Surrogate-model predictions

Al2O3 in C2/m, interstitial Ru atom carrying total charge +3, θ-phase by surrogate HSE06 => migration barrier 1.26 eV
wurtzite AlN in P63mc, Sc on Al's site next to Si on N's site by ML-predicted HSE06 (remark: shallow levels aren't counted) => transition level for +1/0 relative to the VBM 2.18 eV
polar orthorhombic HfO2, substitutional Hf on the O site and an interstitial Co atom side by side by estimated HSE06 => fixed-charge binding energy (q = +2) 0.93 eV
4H-SiC in P63mc, Be_i-Fe_i pair by surrogate HSE06 => fixed-charge binding energy for Be_i(0) + Fe_i(0) → Be_i–Fe_i(0) 0.78 eV